ML-r2SCAN+rVV10 with HSE06 band edges gives monolayer TiS3 on AuAl2(111) (remark: this method failed a lab check) an n-type Schottky barrier of 0.13 eV.

ML-r2SCAN+rVV10 with HSE06 band edges predicts that an AuAl₂(111) contact to 1L WSSe (S side down) (remark: this method failed a lab check) has an n-type Schottky barrier of 0.45 eV.

ML-r2SCAN+rVV10 with HSE06 band edges gives a Zn(101̄0) contact to 1L TiS₃ (remark: this method failed a lab check) an n-type Schottky barrier of 0.21 eV.

ML-r2SCAN+rVV10 with HSE06 band edges gives a TaS₂ contact to 1L SnS (remark: this method failed a lab check) an n-type Schottky barrier of 1.91 eV.

ML-r2SCAN+rVV10 with HSE06 band edges predicts that a HfSiS contact to 1L GeS (remark: this method failed a lab check) has an n-type Schottky barrier of 1.54 eV.

ML-r2SCAN+rVV10 with HSE06 band edges gives a Co(0001) contact to 1L ZrNCl (remark: this method failed a lab check) an n-type Schottky barrier of 0.24 eV.

ML-r2SCAN+rVV10 with HSE06 band edges predicts that a NiTe₂ contact to 1L SnSe₂ (remark: this method failed a lab check) has an n-type Schottky barrier of 0.16 eV.

ML-r2SCAN+rVV10 with HSE06 band edges gives a Ti₃C₂Cl₂ contact to 1L GeSe (remark: this method failed a lab check) an n-type Schottky barrier of 1.33 eV.

ML-r2SCAN+rVV10 with HSE06 band edges predicts that a Td-WTe₂ contact to 1L HfS₂ (remark: this method failed a lab check) has an n-type Schottky barrier of 0.24 eV.

ML-r2SCAN+rVV10 with HSE06 band edges predicts that an Ag(100) contact to 1L PtSe₂ (remark: this method failed a lab check) has an n-type Schottky barrier of 0.75 eV.

ML-r2SCAN+rVV10 with HSE06 band edges gives monolayer SnSe2 on Ir(111) (remark: this method failed a lab check) an n-type Schottky barrier of 0.11 eV.

ML-r2SCAN+rVV10 with HSE06 band edges gives a Sn(100) contact to 1L Bi₂Te₃ (remark: this method failed a lab check) an n-type Schottky barrier of -0.65 eV.

ML-r2SCAN+rVV10 with HSE06 band edges predicts that a ZrC(100) contact to 1L PtSe₂ (remark: this method failed a lab check) has an n-type Schottky barrier of 0.49 eV.

ML-r2SCAN+rVV10 with HSE06 band edges predicts that a Cd(101̄0) contact to 1L arsenene (remark: this method failed a lab check) has an n-type Schottky barrier of 0.61 eV.

ML-r2SCAN+rVV10 with HSE06 band edges gives a MoSi₂(110) contact to 1L HfS₂ (remark: this method failed a lab check) an n-type Schottky barrier of 0.27 eV.

ML-r2SCAN+rVV10 with HSE06 band edges gives a Mo(110) contact to 1L GeS (remark: this method failed a lab check) an n-type Schottky barrier of 1.04 eV.

ML-r2SCAN+rVV10 with HSE06 band edges gives monolayer PdS2 on VS2 (remark: this method failed a lab check) an n-type Schottky barrier of 1.44 eV.

ML-r2SCAN+rVV10 with HSE06 band edges predicts that an IrO₂(110) contact to 1L arsenene (remark: this method failed a lab check) has an n-type Schottky barrier of 0.66 eV.

ML-r2SCAN+rVV10 with HSE06 band edges predicts that monolayer phosphorene on PdTe2 (remark: this method failed a lab check) has an n-type Schottky barrier of 0.79 eV.

ML-r2SCAN+rVV10 with HSE06 band edges predicts that a 1T-TaSe₂ contact to 1L BiOBr (remark: this method failed a lab check) has an n-type Schottky barrier of 0.17 eV.

ML-r2SCAN+rVV10 with HSE06 band edges gives monolayer arsenene on HfTe2 (remark: this method failed a lab check) an n-type Schottky barrier of 1.27 eV.

ML-r2SCAN+rVV10 with HSE06 band edges predicts that a TiN(100) contact to 1L SnSe (remark: this method failed a lab check) has an n-type Schottky barrier of 0.09 eV.

ML-r2SCAN+rVV10 with HSE06 band edges predicts that a NbN(100) contact to 1L HfS₂ (remark: this method failed a lab check) has an n-type Schottky barrier of 0.25 eV.

ML-r2SCAN+rVV10 with HSE06 band edges predicts that an Y(0001) contact to 1L ZrS₂ (remark: this method failed a lab check) has an n-type Schottky barrier of 0.44 eV.